Q: What does ML-r2SCAN+rVV10 give for the (010) surface of LiAuO2 (Cmcm)?
A: The ionization potential is 5.67 eV.

Task: estimate the ML-r2SCAN+rVV10 result for a monoclinic CsTlTe(001) slab (C2/m).
Answer: ionization potential 3.48 eV